Surrogate-model predictions for materials that may not exist (not first-principles results)

ML-r2SCAN+rVV10 run on Ag1 La1 Te3 V1 (P2_1/m), T = 300 K finished: phonon thermal conductivity = 1.11 W m⁻¹ K⁻¹
ML-DFT-r2SCAN run on Mg1 Ni1 Si1 (Pnma) finished: reflectivity at the dip = 38.9 %
ML-DFT-r2SCAN run on Ag1 Ni1 V1 W1 Zn2 (P3m1) finished: estimated band gap in the presence of spin-orbit coupling = 0.00 eV
ML-r2SCAN shifted to the HSE06 gap run on CaFe2O4-type BaDy2S4 finished: energy at which direct absorption first reaches 1 per micrometre = 3.38 eV
ML-DFT-r2SCAN run on Ba4 Ca3 Eu2 F18 (P2_1/m) finished: electron-polaron binding energy Eb = 173 meV
ML-r2SCAN+U run on Al2 Mn1 Mo1 O12 V2 (P-1) finished: highest LO phonon frequency at Γ = 1007 cm-1
ML-DFT-r2SCAN run on Bi1 Br1 Se2 Sr1 (C2/m) finished: estimated volume deformation potential of the minimum direct band gap = -0.59 eV
ML-r2SCAN+rVV10 run on As2 Ba1 Ca1 Zn1 (Cmc2_1), T = 300 K finished: Γ_4ph as a percentage of Γ_total for heat-carrying phonons = 6.5
ML-r2SCAN+U run on calcium manganese diphosphate (P2_1/c) finished: vibrational free energy at 600 K = -11 meV atom⁻¹
ML-r2SCAN+rVV10 run on Ca3 Mg21 O16 (Pm) finished: magnetization M = 0.000 μB per atom
ML-r2SCAN+U shifted to the HSE06 gap run on Nb2 Ni4 O9 (P-3c1) finished: estimated absorption onset relative to the band gap = 0.078 eV
ML-r2SCAN+rVV10 run on hexagonal Nd2O3(0001)/cubic SnTe(100) finished: interface dipole = -0.63 eV